orthorhombic titanium zinc indium germanide (Ti10Zn5InGe2) (space group Cmm2) by ML-revTPSS => heat of formation -0.3 eV atom⁻¹